Neural-network predictions for real and hypothetical materials (not first-principles results)

V₂B [Fddd, #70] / ML-r²SCAN / vibrational Helmholtz energy A_vib at 1000 K: -183 meV atom⁻¹
PdGa₃ [R3̄m, #166] / ML-r²SCAN / vibrational Helmholtz energy A_vib at 1000 K: -462 meV atom⁻¹
NaLa₄Zr₂ScSi₂O₁₆ [P1̄, #2] / ML-r²SCAN / vibrational Helmholtz energy A_vib at 1000 K: -221 meV atom⁻¹
Y₂CuAgGa₂ [P3m1, #156] / ML-r²SCAN / vibrational Helmholtz energy A_vib at 1000 K: -451 meV atom⁻¹
Sr₈Ga₂Ge [C2/m, #12] / ML-r²SCAN / vibrational Helmholtz energy A_vib at 1000 K: -554 meV atom⁻¹
Ba₂La₂S₅ [C2/m, #12] / ML-r2SCAN+rVV10 / vibrational Helmholtz energy A_vib at 1000 K: -424 meV atom⁻¹
MgTiPtO₄ [P4₁22, #91] / ML-r²SCAN / vibrational Helmholtz energy A_vib at 1000 K: -198 meV atom⁻¹
HfRh₄P₂ [P4₂/mnm, #136] / ML-r²SCAN / vibrational Helmholtz energy A_vib at 1000 K: -364 meV atom⁻¹
RbIn₅S₈ [C2/m, #12] / ML-r²SCAN / vibrational Helmholtz energy A_vib at 1000 K: -410 meV atom⁻¹
W₄B₃ [P3, #143] / ML-r²SCAN / vibrational Helmholtz energy A_vib at 1000 K: -250 meV atom⁻¹
Rb₂Zn₃Se₄ [Ibam, #72] / ML-r2SCAN+rVV10 / vibrational Helmholtz energy A_vib at 1000 K: -485 meV atom⁻¹
Zn₅NiO₆ [C2/m, #12] / ML-r2SCAN+U / vibrational Helmholtz energy A_vib at 1000 K: -256 meV atom⁻¹
Sr₂PtO₄ [P4/ncc, #130] / ML-r²SCAN / vibrational Helmholtz energy A_vib at 1000 K: -273 meV atom⁻¹
KNd₄Cd₅AgS₁₂ [Cc, #9] / ML-r²SCAN / vibrational Helmholtz energy A_vib at 1000 K: -427 meV atom⁻¹
Mg₂ScSbO₆ [C2, #5] / ML-r2SCAN+U / vibrational Helmholtz energy A_vib at 1000 K: -172 meV atom⁻¹
RuIn₂ [Fddd, #70] / ML-r²SCAN / vibrational Helmholtz energy A_vib at 1000 K: -450 meV atom⁻¹